formula & space group & case & method & remark & result \\
\hline
V2ZrSrO8 & C2/m, monoclinic & - & ML-GW (G0W0 from r2SCAN) & - & predicted Eg 5.4 eV \\
Sm/AlP(001) stack & - & - & ML-r2SCAN & - & γ_int -1.9 J/m² \\
Sn2SbAs2 & R-3m & - & ML-r2SCAN & - & plasma frequency 7.4 eV \\
InGaP (In fraction 0.125)–AlGaP (Al fraction 0.3125) heterointerface, coherently strained to (001)-oriented GaAs0.1875P0.8125 & - & - & ML-HSE06 + spin-orbit coupling & this method failed a lab check & valence band offset ΔEv (positive if lower in Al0.3125Ga0.6875P) 0.2 eV \\
InP–Al0.5Ga0.5As0.4375Sb0.5625 heterointerface, coherently strained to (001)-oriented InP & - & - & ML-HSE06 + spin-orbit coupling & this method failed a lab check & valence band offset ΔEv (positive if lower in Al0.5Ga0.5As0.4375Sb0.5625) -0.7 eV \\
MgBeSi2P4 & I-4, tetragonal & P-site vacancy (VP) & ML-r2SCAN with HSE06 band edges & further charges may be stable & transition level ε(+1/0) measured from the VBM 1.0 eV \\
K3Sn4 & Immm & - & ML-r2SCAN & - & formation energy per atom -0.3 eV atom⁻¹ \\
WAl2O6(10-11) & P321, trigonal & - & ML-r2SCAN & - & γ_surf 1.3 J/m² \\
β-(Al0.375Ga0.625)2O3–β-(In0.125Ga0.875)2O3 heterointerface, coherently strained to (−201)-oriented β-Al0.5In0.25Ga1.25O3 & - & - & an ML model of a dielectric-dependent hybrid + spin-orbit coupling & this method failed a lab check & conduction band offset ΔEc (positive if lower in β-Al0.75Ga1.25O3) -0.6 eV \\
ScY on amorphous HfO2 & - & - & ML-r2SCAN & a learned potential made the glass & unrelaxed work of adhesion 4.2 J/m² \\
GaPt3Pd4(10-1) & C2/m, monoclinic & - & ML-r2SCAN & - & vacuum work function 5.1 eV \\
PtGe/N-terminated diamond(001) stack & - & - & ML-r2SCAN with HSE06 band edges & this method failed a lab check & n-type Schottky barrier height 3.3 eV \\
CuGaS2(101) [I-42d] covered by MgTi2O5(001) [Cmcm], coincidence cell 2 & - & - & ML-r2SCAN+rVV10 with HSE06 band edges & - & valence band offset ΔEv (positive if lower in CuGaS2) -2.4 eV \\
AlMgYSe4 & Imma, orthorhombic & Fe on the Al site (FeAl), at the allowed chemical potentials that minimize its formation energy & ML-r2SCAN+rVV10 with HSE06 band edges & further charges may be stable & formation energy (EF = Eg/2) 0.5 eV \\
Na4Li2Ge2S2O11 & P21/m & - & ML-r2SCAN & without LO-TO splitting & highest-frequency Γ mode without LO–TO splitting 1130 cm⁻¹ \\
Al4Ga3Zn4 & C2, monoclinic & - & ML-r2SCAN & - & formation energy per atom 0.1 eV atom⁻¹ \\
non-crystalline Si0.43Ta0.34Sr0.23O1.663N0.185 & - & - & an ML model of a learned potential & - & density 4.8 g/cc \\
AgHoTe2 & P41212, tetragonal & - & ML-r2SCAN & - & hole effective mass mh* 0.5 m0 \\
CuAu(101) on Sr-terminated SrHfO3(101) (orthorhombic perovskite structure) & - & - & ML-r2SCAN+rVV10 with HSE06 band edges & - & n-type Schottky barrier height 3.0 eV \\
RuK2Cl6 & Fm-3m, cubic & - & ML-r2SCAN+rVV10 & - & hole effective mass mh* 4 m0 \\
Ta2TiSr2Cs2O10 & Fmm2, orthorhombic & T/K = 300 & ML-r2SCAN & - & κL (isotopically pure) 3 W/mK \\
Fe2ThGe2(103) & I4/mmm, tetragonal & - & ML-PBEsol & - & γ_surf 1.5 J/m² \\
Bi10Co3Zr18As2 & P-62m, hexagonal & - & ML-r2SCAN & - & intrinsic resistivity at 300 K 121 micro-ohm cm \\
AgCeAsH & P-3m1, trigonal & - & ML-r2SCAN & - & predicted Eg 0.1 eV \\
amorphous Nb2O5 on InP & - & - & ML-r2SCAN with hybrid band edges & a learned potential made the glass; this method failed a lab check & conduction band offset (barrier for electrons) 1.2 eV \\
Cu6InB2S9 & I4/m, tetragonal & - & ML-HSE06 & - & predicted Eg 0.0 eV \\
amorphous Al0.6Si0.4O1.03N0.44 on GaN & - & - & ML-r2SCAN with hybrid band edges & a learned potential made the glass; this method failed a lab check & conduction band offset (barrier for electrons) 2.8 eV \\
Cs12As2S7O2 & Fmm2, orthorhombic & - & ML-r2SCAN+rVV10, quasi-harmonic to first order & - & average linear CTE at room temperature (r2SCAN) 28 ×10⁻⁶ K⁻¹ \\
Mg26ThB54(10-12) & P6/mmm, hexagonal & - & ML-r2SCAN & - & γ_surf 2.0 J/m² \\
ZrMg4N4 & P2/c, monoclinic & - & ML-HSE06 & - & predicted Eg 2.5 eV \\
Zn2CdLa(113) & P4/mmm, tetragonal & - & ML-r2SCAN & - & γ_surf 0.9 J/m² \\
YPb2 on InAlAs2(001) & - & - & ML-r2SCAN & - & γ_int -0.3 J/m² \\